Estimated by a model fitted to DFT

ML-r2SCAN+rVV10 predicts that InPO4 (001) with a Pd3B (001) overlayer (remark: this method failed a lab check: work of separation) has a work of separation of 1.9 J/m².

ML-r2SCAN+rVV10 gives Fddd TiSi2(010) on F-43m LiZnN(110) (remark: this method failed a lab check: work of separation) a work of separation of 2 J/m².

ML-r2SCAN+rVV10 gives Fm-3m NbN(100) on P-3m1 SrMg2Bi2(10-11) (remark: this method failed a lab check: work of separation) a work of separation of 0.9 J/m².

ML-r2SCAN+rVV10 gives InSb (111)B with a CaI2 (0001) overlayer a work of separation of 0.2 J/m².

ML-r2SCAN+rVV10 gives NbSe2 (0001) with a Bi (0001) overlayer a work of separation of 0.5 J/m².

ML-r2SCAN+rVV10 predicts that Mg2Si (111) with a V3S (110) overlayer (remark: this method failed a lab check: work of separation) has a work of separation of 1.5 J/m².

ML-r2SCAN+rVV10 predicts that cubic CdSe (100) with a CaCl2 (010) overlayer has a work of separation of 0.6 J/m².

ML-r2SCAN+rVV10 predicts that Au (110) with a NdZn (100) overlayer has a work of separation of 3.1 J/m².